All results below come from a machine-learned surrogate that estimates what the named method would give; none is a calculation or measurement. Some random noise has been added.

What does ML-predicted r2SCAN+rVV10 give for the relaxed separation work (lower of the values for leaving the impurity on the film or on the substrate) of the AgMg(110)-on-orthorhombic perovskite-type LaScO3(100) interface carrying 10.9 Cl atoms per square nanometre (remark: this method failed a lab check: a work of adhesion's change between two substrates)? 0.82 J/m2.
The interfacial work of separation (both surfaces relaxed, impurity retained by the one that binds it more strongly) obtained with ML-predicted r2SCAN for a layer of Ru(0001) on a substrate of TiSi2(010) (C54 structure) with 1.4e15 N atoms per square centimetre sandwiched between them (remark: not checked against measurements) is 1.3 J/m2.
Entry for the W(110)/TaN-ended Ta2N(10-11) (ε-Fe2N structure) boundary decorated with Cl impurities at 2.8e14 cm⁻² (remark: not checked against measurements): ML-predicted r2SCAN work of separation = about 1.7 J/m².
ML-predicted r2SCAN separation energy per unit area (after relaxation, impurity kept on the side that minimizes the energy) for the Mo(110)/rock salt-type ZrN(110) stack with H at 2/3 monolayer coverage between the layers (remark: not checked against measurements): about 2.66 J/m².
Our ML-predicted r2SCAN+rVV10 estimate of the film-substrate work of separation (including relaxation, with the impurity remaining on the surface where it is more stable) for the Cu(111)/rutile-type MgF2(100) boundary decorated with 10.7 atoms of H per square nanometre (remark: this method failed a lab check: a work of adhesion's change between two substrates) is 0.4 J/m2.
Turning to ζ-Fe2N-type Mo2C(111) covered first with 4.1 atoms of H per square nanometre and then with Li(110) (remark: not checked against measurements), the ML-predicted r2SCAN relaxed adhesion energy (work per area to split the interface, minimized over which surface keeps the impurity) amounts to about 2.26 J/m².
The work of adhesion (energy per area to part the interface into relaxed surfaces, leaving the impurity where the energy is lower) for Pb(001) on TaN(110) (rock salt structure) with B at 10.1 atoms per nm² between them (remark: not checked against measurements), according to ML-predicted r2SCAN, is 1.16 J/m².
Evaluating the relaxed work of separation for a film of Ga(010) on Ta-ended TaN(10-11) (tungsten carbide structure) with H at a dose of 3.7e14 cm^-2 at the interface (remark: not checked against measurements) with ML-predicted r2SCAN gives 2.0 J/m2.
The ML-predicted r2SCAN+rVV10 number for the work of separation after relaxation of Cu(111) on Sc-ended aluminium diboride-type ScB2(0001) with 6.5 Ti atoms per square nanometre between them (remark: this method has passed no lab check, and failed one on pairs that react) is 3.5 J/m2.
We report the ML-predicted r2SCAN+rVV10 relaxed work of separation (impurity left on the energetically preferred surface) for an overlayer of Tl(0001) on B-ended CuAl2-type W2B(001) with 6.5 atoms/nm² of S at the buried interface (remark: this method has passed no lab check, and failed one on pairs that react) as 0.5 J/m2.
ML-predicted r2SCAN | Ag(111) in contact with InTaO4(010) (wolframite structure) across an interface containing N at an areal density of 4.7 nm^-2 (remark: not checked against measurements) | work of separation (relaxed separated slabs minus the joined interface, per unit area, with the impurity on its preferred side) | about 0.1 J/m2
Here the work of separation (relaxed, with the impurity staying on whichever surface gives the lower energy) for an interface holding 3.9 atoms of Ti per square nanometre between Cu(111) and B-ended ReB2(0001) (rhenium diboride structure) (remark: this method has passed no lab check, and failed one on pairs that react) is given by ML-predicted r2SCAN+rVV10 as 1.90 J/m2.
What does ML-predicted r2SCAN give for the relaxed work of separation (cost per unit area of detaching the film, with the impurity on the more favourable face) of Cu(001) on ζ-Fe2N-type Mo2C(111) with Cl at 0.62 monolayer coverage where the two meet (remark: not checked against measurements)? about 0.7 J/m2.
The ML-predicted r2SCAN result for the relaxed separation work (lower of the values for leaving the impurity on the film or on the substrate) of Nb(110) on HfSi(210) (FeB structure) with Cl impurities at 1.2e15 cm⁻² trapped beneath the film (remark: not checked against measurements) is 0.7 J/m².
For a system consisting of TiAl(101)/orthorhombic perovskite-type CaZrO3(001) with a sheet density of 1.3e15 B atoms per cm² between film and substrate (remark: not checked against measurements), the ML-predicted r2SCAN relaxed work of separation (impurity left on the energetically preferred surface) is 1.5 J/m².
The relaxed separation work obtained with ML-predicted r2SCAN for In(101) on VSi-ended A15-type V3Si(001) with F at a coverage of 0.83 ML between them (remark: not checked against measurements) is 0.62 J/m².
In the ML-predicted r2SCAN+rVV10 description of NiAl(110) on Y-ended YB2(0001) (aluminium diboride structure) with 3/4 ML of S between them (remark: this method has passed no lab check, and failed one on pairs that react), the relaxed work of adhesion is 1.3 J/m².
